Q: What does ML-HSE06 give for the (10-10) surface plane of Bi2O2Se (P-3m1) (from the bulk band edges)?
A: The ionization energy is 5.66 eV.